# Estimates from a network trained on simulations (not first-principles results)

A single magnesium impurity atom in fcc copper was studied in ML-r²SCAN, where its heat of solution with respect to the pure elemental solute equals 0.07 eV.